orthorhombic CuGaZrPo$_2$Se [Cmcm, #63]
functional: ML-r2SCAN+rVV10
bulk modulus: 46.0 GPa